The ML-estimated lattice thermal conductivity κ_L of CoSi0.99O0.01 is 9.3 W/(m K) at ambient temperature.